Fm-3m BaTe(100) on P-3m1 Li2CeN2(0001) was studied in ML-r²SCAN+rVV10, where its shortest film–substrate distance equals 2.83 angstrom.